Neural-network predictions for known or invented materials.

When a BaHfxTi1−xO3 (x = 0.5)/SrSnO3 heterostructure on AgNbO3(001) is calculated with an ML model of a dielectric-dependent hybrid with spin–orbit coupling (remark: this method failed a lab check), the hole barrier from the first layer into the second is 0.65 eV.
We ran an ML model of a dielectric-dependent hybrid with spin–orbit coupling on a BaTiO3/SrZrxSn1−xO3 (x = 0.25) heterostructure on CaZrO3(001) (remark: this method failed a lab check) and found that its hole barrier from the first layer into the second is 1.02 eV.
We ran an ML model of a dielectric-dependent hybrid with spin–orbit coupling on a KTaxSb1−xO3 (x = 0.5)/YScxIn1−xO3 (x = 0.25) heterostructure on NdGaO3(001) (remark: this method failed a lab check) and found that its hole barrier from the first layer into the second is -0.76 eV.
When a β-Ga2O3/β-Al0.25In0.5Ga1.25O3 heterostructure on β-In0.25Ga1.75O3(−201) is calculated with an ML model of a dielectric-dependent hybrid with spin–orbit coupling (remark: this method failed a lab check), the hole barrier from the first layer into the second is -0.27 eV.
We ran an ML model of a dielectric-dependent hybrid with spin–orbit coupling on La0.5Bi0.5Sc0.25Lu0.75O3/BaHf0.25Ti0.75O3 on SrTiO3(001) (remark: this method failed a lab check) and found that its hole barrier from the first layer into the second is 1.24 eV.
When a β-(AlxGa1−x)2O3 (x = 0.625)/β-Ga2O3 heterostructure on β-Ga2O3(001) is calculated with an ML model of a dielectric-dependent hybrid with spin–orbit coupling (remark: this method failed a lab check), the hole barrier from the first layer into the second is -0.18 eV.
We ran an ML model of a dielectric-dependent hybrid with spin–orbit coupling on a Sr0.5Pb0.5Zr0.5Sn0.5O3/PbZrxTi1−xO3 (x = 0.25) heterostructure on KTaO3(001) (remark: this method failed a lab check) and found that its hole barrier from the first layer into the second is -0.29 eV.
We ran an ML model of a dielectric-dependent hybrid with spin–orbit coupling on a PbHfxSn1−xO3 (x = 0.75)/CaHfO3 heterostructure on KTaO3(001) (remark: this method failed a lab check) and found that its hole barrier from the first layer into the second is 0.98 eV.
When a PbSnxTi1−xO3 (x = 0.75)/PbSnO3 heterostructure on LaScO3(001) is calculated with an ML model of a dielectric-dependent hybrid with spin–orbit coupling (remark: this method failed a lab check), the hole barrier from the first layer into the second is 0.08 eV.
When an YScO3/BaZrxTi1−xO3 (x = 0.5) heterostructure on SrSn0.5Ti0.5O3(001) is calculated with an ML model of a dielectric-dependent hybrid with spin–orbit coupling (remark: this method failed a lab check), the hole barrier from the first layer into the second is 0.13 eV.
We ran an ML model of a dielectric-dependent hybrid with spin–orbit coupling on a β-(AlxGa1−x)2O3 (x = 0.25)/β-AlInxGa1−xO3 (x = 0.5) heterostructure on β-Al0.5In0.25Ga1.25O3(010) (remark: this method failed a lab check) and found that its hole barrier from the first layer into the second is 0.13 eV.
We ran an ML model of a dielectric-dependent hybrid with spin–orbit coupling on a LaInO3/Sr0.5Pb0.5Hf0.75Ti0.25O3 heterostructure on PbHfO3(001) (remark: this method failed a lab check) and found that its hole barrier from the first layer into the second is -0.59 eV.
We ran an ML model of a dielectric-dependent hybrid with spin–orbit coupling on a K0.5Na0.5Ta0.5Sb0.5O3/SrHfO3 heterostructure on NdGaO3(001) (remark: this method failed a lab check) and found that its hole barrier from the first layer into the second is -0.41 eV.
We ran an ML model of a dielectric-dependent hybrid with spin–orbit coupling on a PbTixGe1−xO3 (x = 0.25)/NaTaxSb1−xO3 (x = 0.5) heterostructure on NaSbO3(001) (remark: this method failed a lab check) and found that its hole barrier from the first layer into the second is 1.76 eV.
When a KTaxNb1−xO3 (x = 0.5)/PbSnO3 heterostructure on NdGaO3(001) is calculated with an ML model of a dielectric-dependent hybrid with spin–orbit coupling (remark: this method failed a lab check), the hole barrier from the first layer into the second is -0.70 eV.
We ran an ML model of a dielectric-dependent hybrid with spin–orbit coupling on a KTaO3/KTaxSb1−xO3 (x = 0.75) heterostructure on PbSn0.5Ti0.5O3(001) (remark: this method failed a lab check) and found that its hole barrier from the first layer into the second is 0.18 eV.
We ran an ML model of a dielectric-dependent hybrid with spin–orbit coupling on a SrZrO3/KTaO3 heterostructure on LSAT(001) (remark: this method failed a lab check) and found that its hole barrier from the first layer into the second is -0.03 eV.
We ran an ML model of a dielectric-dependent hybrid with spin–orbit coupling on a LaxBi1−xScO3 (x = 0.5)/La0.5Y0.5Al0.25Sc0.75O3 heterostructure on SrTiO3(001) (remark: this method failed a lab check) and found that its hole barrier from the first layer into the second is 0.95 eV.
When a LaGaxSc1−xO3 (x = 0.75)/LaxBi1−xScO3 (x = 0.5) heterostructure on PrScO3(001) is calculated with an ML model of a dielectric-dependent hybrid with spin–orbit coupling (remark: this method failed a lab check), the hole barrier from the first layer into the second is -0.80 eV.
We ran an ML model of a dielectric-dependent hybrid with spin–orbit coupling on a SrGeO3/SrTiO3 heterostructure on LaAl0.75Sc0.25O3(001) (remark: this method failed a lab check) and found that its hole barrier from the first layer into the second is -0.16 eV.
We ran an ML model of a dielectric-dependent hybrid with spin–orbit coupling on an YInO3/PbTiO3 heterostructure on KNbO3(001) (remark: this method failed a lab check) and found that its hole barrier from the first layer into the second is -1.01 eV.
When a β-Al0.75In0.5Ga0.75O3/β-(AlxGa1−x)2O3 (x = 0.125) heterostructure on β-Al1.5In0.5O3(010) is calculated with an ML model of a dielectric-dependent hybrid with spin–orbit coupling (remark: this method failed a lab check), the hole barrier from the first layer into the second is 0.02 eV.
We ran an ML model of a dielectric-dependent hybrid with spin–orbit coupling on a KTaO3/CaxPb1−xZrO3 (x = 0.5) heterostructure on LaAl0.75Sc0.25O3(001) (remark: this method failed a lab check) and found that its hole barrier from the first layer into the second is -1.48 eV.
When a β-(AlxGa1−x)2O3 (x = 0.625)/β-(InxGa1−x)2O3 (x = 0.125) heterostructure on β-Ga2O3(001) is calculated with an ML model of a dielectric-dependent hybrid with spin–orbit coupling (remark: this method failed a lab check), the hole barrier from the first layer into the second is -0.19 eV.
We ran an ML model of a dielectric-dependent hybrid with spin–orbit coupling on La0.5Y0.5Al0.5In0.5O3/LaAlO3 on YScO3(001) (remark: this method failed a lab check) and found that its hole barrier from the first layer into the second is -0.30 eV.
When a β-(InxGa1−x)2O3 (x = 0.25)/β-AlxIn1−xGaO3 (x = 0.75) heterostructure on β-Ga2O3(010) is calculated with an ML model of a dielectric-dependent hybrid with spin–orbit coupling (remark: this method failed a lab check), the hole barrier from the first layer into the second is 0.02 eV.
We ran an ML model of a dielectric-dependent hybrid with spin–orbit coupling on a PbHfxTi1−xO3 (x = 0.75)/BaxSr1−xTiO3 (x = 0.5) heterostructure on K0.5Ag0.5NbO3(001) (remark: this method failed a lab check) and found that its hole barrier from the first layer into the second is 0.64 eV.
When a BaSnxTi1−xO3 (x = 0.25)/SrHfO3 heterostructure on KTa0.25Nb0.75O3(001) is calculated with an ML model of a dielectric-dependent hybrid with spin–orbit coupling (remark: this method failed a lab check), the hole barrier from the first layer into the second is 0.46 eV.
We ran an ML model of a dielectric-dependent hybrid with spin–orbit coupling on β-In0.25Ga1.75O3/β-AlIn0.5Ga0.5O3 on β-In0.5Ga1.5O3(−201) (remark: this method failed a lab check) and found that its hole barrier from the first layer into the second is 0.01 eV.
When a PbZrxSn1−xO3 (x = 0.25)/BaTiO3 heterostructure on LaInO3(001) is calculated with an ML model of a dielectric-dependent hybrid with spin–orbit coupling (remark: this method failed a lab check), the hole barrier from the first layer into the second is 0.18 eV.
When a β-Al0.5In0.25Ga1.25O3/β-AlGaO3 heterostructure on β-In0.25Ga1.75O3(001) is calculated with an ML model of a dielectric-dependent hybrid with spin–orbit coupling (remark: this method failed a lab check), the hole barrier from the first layer into the second is 0.15 eV.
We ran an ML model of a dielectric-dependent hybrid with spin–orbit coupling on a LaxBi1−xScO3 (x = 0.5)/Ba0.5Sr0.5Zr0.75Sn0.25O3 heterostructure on KTaO3(001) (remark: this method failed a lab check) and found that its hole barrier from the first layer into the second is 1.41 eV.